Calculated results with some random noise added

baddeleyite-type hafnium(IV) oxide, Sc_Hf-Al_Hf complex; approximate DFT-HSE06 (remark: the host may rearrange around Al_Hf–Sc_Hf(0)); pair binding energy for neutral defects (energy released on pairing) 1.89 eV